These calculated values have been blurred a little, so none is exact

GaN (gallium(III) nitride), manganese-tin pair (Mn_{Ga}–Sn_{Ga}) by approximate HSE06 => Eb for neutral pair from neutral constituents (positive = bound) 2.63 eV
AlN (aluminium nitride), lithium-oxygen pair (Li_{Al}–O_{N}) by approximate HSE06 => Eb for Li_{Al}[0] + O_{N}[+1] ⇌ (Li_{Al}–O_{N})[+1] (positive = bound) 0.9 eV
monoclinic hafnium dioxide (No. 14), scandium-scandium pair (Sc_{Hf}–Sc_{Hf}) by approximate HSE06 => Eb for Fermi energy at the conduction band edge (positive = bound) -0.57 eV
diamond cubic Si (Fd-3m), Ga on Si's site next to interstitial Mn by approximate HSE06 => Eb for Fermi energy at the conduction band edge (positive = bound) 0.32 eV